Approximate values from a learned model for known or invented materials (not first-principles results)

Compound  Space group  Theory  Result
GaIn2S3  C2/m  ML-DFT-r2SCAN  high-frequency dielectric constant ε∞ (r2SCAN) 6.6
ordered Hg0.5Zn0.5S  P3m1  ML-DFT-HSE06  high-frequency dielectric constant 6.3
CsO18P6VZn  P1  ML-DFT-HSE06  high-frequency dielectric constant 2.5
ordered Y2ReSi0.5Ge0.5O7  C2/c  ML-DFT-HSE06  high-frequency dielectric constant 4.3
GaMoN3  P-1  ML-r2SCANh  high-frequency dielectric constant 6.6
K2Se3  Cmce  ML-r2SCAN and r2SCAN+rVV10  high-frequency dielectric constant 5.4
Ba2S4Sn  Pna21  ML-r2SCAN and r2SCAN+rVV10  high-frequency dielectric constant 4.9
Ge3Mg2O8  P63mc  ML-DFT-HSE06  high-frequency dielectric constant 3.3